Machine-learning estimates, not calculations

1. Ba4Sb2O(001) (I4/mmm) with a Pd7Se4(100) (P2_12_12) overlayer: ML-estimated r2SCAN+rVV10 (remark: this method failed a lab check: work of separation) work of separation 1.59 J/m2
2. P6/mmm NdGa2(0001) on Fd-3m LaPt2(111): ML-estimated r2SCAN+rVV10 work of separation 2.67 J/m2
3. LaOF(101) (P4/nmm) with a CoAl(111) (Pm-3m) overlayer: ML-estimated r2SCAN+rVV10 (remark: this method failed a lab check: work of separation) work of separation 1.68 J/m2
4. Fm-3m Al(100) on Fddd TiGe2(010): ML-estimated r2SCAN+rVV10 work of separation 1.92 J/m2
5. CrGeTe3(0001) (R-3) with an Ag(100) (Fm-3m) overlayer: ML-estimated r2SCAN+rVV10 (remark: this method failed a lab check: work of separation) work of separation 0.77 J/m2
6. BeSe(110) (F-43m) with a TaSe3(001) (P2_1/m) overlayer: ML-estimated r2SCAN+rVV10 (remark: this method failed a lab check: work of separation) work of separation 0.35 J/m2
7. Pmmn CrSBr(001) on Pnma ThS2(011): ML-estimated r2SCAN+rVV10 work of separation 0.28 J/m2
8. SrMoO4(001) (I4_1/a) with a Si3Ge(112) (P-4m2) [diamond structure (110)] overlayer: ML-estimated r2SCAN+rVV10 work of separation 0.82 J/m2